tin in tungsten at 400 K by ML-DFT (r2SCAN) => grain-boundary segregation free energy ΔG_seg -1.54 eV
Ir in Pt at 750 K by ML-DFT (r2SCAN) => grain-boundary segregation free energy ΔG_seg 0.05 eV
zinc in silver at 800 K by ML-DFT (r2SCAN) => grain-boundary segregation free energy ΔG_seg -0.14 eV
boron in ruthenium at 500 K by ML-DFT (r2SCAN) => grain-boundary segregation free energy ΔG_seg -1.69 eV
iodine in aluminum at 650 K by ML-DFT (r2SCAN) => grain-boundary segregation free energy ΔG_seg -1.78 eV
potassium in gold at 900 K by ML-DFT (r2SCAN) => grain-boundary segregation free energy ΔG_seg -0.90 eV
zirconium in gold at 900 K by ML-DFT (r2SCAN) => grain-boundary segregation free energy ΔG_seg -0.18 eV
iodine in tantalum at 600 K by ML-DFT (r2SCAN) => grain-boundary segregation free energy ΔG_seg -1.24 eV
Be in Cu at 800 K by ML-DFT (r2SCAN) => grain-boundary segregation free energy ΔG_seg -0.40 eV
iridium in titanium at 750 K by ML-DFT (r2SCAN) => grain-boundary segregation free energy ΔG_seg -0.53 eV
magnesium in silver at 500 K by ML-DFT (r2SCAN) => grain-boundary segregation free energy ΔG_seg -0.14 eV
boron in rhodium at 400 K by ML-DFT (r2SCAN) => grain-boundary segregation free energy ΔG_seg -1.22 eV
ruthenium in aluminum at 400 K by ML-DFT (r2SCAN) => grain-boundary segregation free energy ΔG_seg -0.49 eV
zirconium in tantalum at 900 K by ML-DFT (r2SCAN) => grain-boundary segregation free energy ΔG_seg -0.51 eV
chlorine in aluminum at 400 K by ML-DFT (r2SCAN) => grain-boundary segregation free energy ΔG_seg -1.40 eV
magnesium in silver at 600 K by ML-DFT (r2SCAN) => grain-boundary segregation free energy ΔG_seg -0.14 eV
Y in W at 550 K by ML-DFT (r2SCAN) => grain-boundary segregation free energy ΔG_seg -1.87 eV
Se in Pd at 500 K by ML-DFT (r2SCAN) => grain-boundary segregation free energy ΔG_seg -0.76 eV
N in Ta at 550 K by ML-DFT (r2SCAN) => grain-boundary segregation free energy ΔG_seg -1.31 eV
phosphorus in palladium at 700 K by ML-DFT (r2SCAN) => grain-boundary segregation free energy ΔG_seg -1.27 eV
Os in Pd at 800 K by ML-DFT (r2SCAN) => grain-boundary segregation free energy ΔG_seg -0.18 eV
V in Ru at 700 K by ML-DFT (r2SCAN) => grain-boundary segregation free energy ΔG_seg -0.18 eV
oxygen in silver at 600 K by ML-DFT (r2SCAN) => grain-boundary segregation free energy ΔG_seg -0.36 eV
Br in Rh at 650 K by ML-DFT (r2SCAN) => grain-boundary segregation free energy ΔG_seg -1.39 eV